formula, space group, method, result
Na₆Ag₃AsAu₃Cl₂₃, I4/mmm, ML-r2SCAN+rVV10, crystal binding energy relative to isolated atoms 2.77 eV/atom
Fe₅Ni₅Ir₇Rh₇, P2, ML-DFT (r2SCAN), C11 416 GPa
Rb₂Hf₃Ni₂H₁₂, Cc, ML-r2SCAN shifted to the HSE06 gap, energy at which direct absorption first reaches 1 per micrometre 1.76 eV
"ZrO₂ (110) (Fm3̄m)/Ta₃N₅ (001) (Cmcm) interface, fit 2", -, ML-r2SCAN+rVV10 with HSE06 band edges, electron barrier from Ta₃N₅ into ZrO₂ 0.99 eV